{"compound": "monoclinic Rb2Pt2S4Cl3F2", "space_group": "Pm", "method": "ML-r²SCAN+rVV10 shifted to the HSE06 gap", "threshold energy for direct absorption of 1 per micrometer [eV]": 2.0}
{"compound": "monoclinic B2TeO6", "space_group": "P21/c", "method": "ML-r²SCAN shifted to the HSE06 gap", "threshold energy for direct absorption of 1 per micrometer [eV]": 5.5}
{"compound": "rhombohedral yttrium(III) selenate", "space_group": "R-3c", "method": "ML-r²SCAN shifted to the HSE06 gap", "threshold energy for direct absorption of 1 per micrometer [eV]": 7.0}
{"compound": "triclinic Al10H13N2O7Re", "space_group": "P-1", "method": "ML-r²SCAN+rVV10 shifted to the HSE06 gap", "threshold energy for direct absorption of 1 per micrometer [eV]": 3.4}